Estimated by a model fitted to DFT

At the estimated r2SCAN level, Ga_Zr + V_Zr complex in the -5 charge state in ZrO2 (tetragonal) shows a kinetic barrier to long-range diffusion of 2.61 eV.
According to ML-HSE06, vacancy-mediated F_O (V_O partner) in charge state +1 in tetragonal SrTiO3 has a migration energy of 2.23 eV.
At the ML-estimated r2SCAN level, interstitial gold diffusion in MgO (Fm-3m) (rock-salt, charge +3) shows a migration barrier of 1.57 eV.
At the ML-HSE06 level, the 0 state of substitutional C on the N sublattice diffusing with a N vacancy in Si3N4 (β-phase) shows a diffusion barrier of 5.15 eV.